Rough figures, taken from calculations and perturbed at random

compound  symmetry  system  method  remark  result
w-AlN  -  complex of a vacant Al site and a missing N atom  approximate HSE06  v_Al can rearrange into a lower defect  binding energy of the +1 complex 2.47 eV
zircon, ZrSiO4  -  F substituting for O and the La_Zr substitutional defect on neighbouring sites  approximate HSE06  -  energy released by the reaction F_O(+1) + La_Zr(-1) → F_O–La_Zr(0) 0.58 eV
diamond cubic Si  -  Al occupying one Si site adjacent to Te on the Si sublattice  approximate HSE06  -  binding energy at E_F = mid-gap 1.07 eV
4H-SiC  -  O_i interstitial beside substitutional Cl on the C sublattice  approximate HSE06  -  binding energy in the neutral charge state 2.89 eV
beta-Ga2O3  C2/m  Fe on Ga's site next to Li on Ga's site  approximate HSE06  -  charge-neutral pair binding energy 0.76 eV
monoclinic HfO2  -  first-neighbour pair formed by the In-on-Hf substitution and La occupying one Hf site  approximate HSE06  -  energy released by the reaction In_Hf(-1) + La_Hf(-1) → In_Hf–La_Hf(-2) -0.15 eV
α-Al2O3  R-3c  nearest-neighbor pair of a H interstitial and Hf substituting for Al  approximate HSE06  -  binding energy associated with Hf_Al(+1) + H_i(+1) → Hf_Al–H_i(+2) -0.49 eV
HfZrO4  Pc  1NN complex of a single H interstitial with a single C atom replacing O, an ordered alloy  approximate HSE06  -  association energy for C_O(-2) + H_i(-1) → C_O–H_i(-3) -0.1 eV
rhombohedral LaAlO3  R-3c  complex of Sr at a La site and a H atom at an interstitial site  approximate HSE06  -  binding energy (attraction positive) for Sr_La(-1) + H_i(+1) → Sr_La–H_i(0) 0.18 eV
wurtzite ZnO  P63mc  F_O-In_Zn complex  approximate HSE06  -  binding energy (positive if they attract) (Fermi level at the conduction band's bottom) -0.35 eV
C-type Sc2O3  -  single F atom replacing O directly beside the Mg-on-Sc substitution  approximate HSE06  -  neutral binding energy 5.22 eV
bixbyite Y2O3  -  nearest-neighbor pair of a silicon atom occupying an yttrium site and fluorine in place of one oxygen atom  approximate HSE06  -  binding energy of the neutral pair 1.83 eV
zinc-blende InP  -  Se_P-H_i complex  approximate HSE06  -  binding energy (positive if they attract) (Se_P(+1) + H_i(-1) → Se_P–H_i(0)) 0.4 eV
β-Si3N4  P63/m  Ge on Si's site next to Si on N's site  approximate HSE06  some electrons of Ge_Si–Si_N(-3) may be the host's own; Ge_Si–Si_N can rearrange into a lower defect  binding energy for E_F pinned at the conduction band's bottom 0.98 eV
α-Ge  -  nearest-neighbor pair of a Li_i interstitial and a V_Ge vacancy  approximate HSE06  the atom fills the vacancy  charge-neutral pair binding energy 1.7 eV
wurtzite GaN  -  Ge_Ga-V_N pair  approximate HSE06  -  binding energy for E_F pinned at the valence band's top -1.32 eV
zinc-blende SiGe  -  Sb substituting for Si beside Ga in place of one Si atom, an ordered alloy  approximate HSE06  -  binding energy for Ga_Si(-1) + Sb_Si(+1) → Ga_Si–Sb_Si(0) 0.4 eV
anatase TiO2  I41/amd  Y substituting for Ti paired with a H interstitial  approximate HSE06  -  fixed-charge binding energy (q = +1) -0.27 eV
MgO  Fm-3m  Sc_Mg substitutional defect next to substitutional B on the Mg site  approximate HSE06  B_Mg–Sc_Mg(-2) has rearranged away from the named sites; some electrons of B_Mg(-2) may be the host's own  binding energy with the Fermi level at the conduction band's bottom 1.15 eV
diamond  -  hydrogen atom at an interstitial site beside substitutional boron on the carbon sublattice  approximate HSE06  -  binding energy (positive if they attract) (between neutral defects) 4.14 eV
bixbyite In2O3  -  Ge on In's site next to Ge on In's site  approximate HSE06  -  binding energy (positive if they attract) (Ge_In(+1) + Ge_In(+1) → Ge_In–Ge_In(+2)) -0.64 eV
HfSiO4  I41/amd  V_O-V_O complex  approximate HSE06  -  binding energy (positive if they attract) (v_O(0) + v_O(+1) → v_O–v_O(+1)) 1.06 eV
monoclinic ZrO2  P21/c  Y atom occupying a Zr site paired with a missing O atom  approximate HSE06  -  charge-conserving binding energy for Y_Zr(-1) + v_O(+2) → Y_Zr–v_O(+1) 0.83 eV
crystalline InGaZnO4, with Ga and Zn ordered in rows  -  complex of fluorine replacing an oxygen atom and a hydrogen interstitial  approximate HSE06  -  energy gain upon F_O(+1) + H_i(+1) → F_O–H_i(+2) -0.37 eV
α-quartz SiO2  -  complex of a Mg_Si substitution and a copper interstitial  approximate HSE06  Mg_Si–Cu_i can rearrange into a lower defect; the host may rearrange around Mg_Si(+1); a lower state of Mg_Si(+1) may be missing  binding energy evaluated at the valence band's top 0.77 eV
bulk hexagonal BN  -  Mg_B-Mg_B complex  approximate HSE06  Mg_B–Mg_B(+2) can rearrange into a lower defect; the host may rearrange around Mg_B–Mg_B(+2); Mg_B–Mg_B can rearrange into a lower defect  energy gain upon Mg_B(+1) + Mg_B(+1) → Mg_B–Mg_B(+2) 2.01 eV